1. (TlNO3)(XeF2) in Pnma: ML-r2SCAN+rVV10 predicted minimum direct band gap with spin-orbit coupling 3.20 eV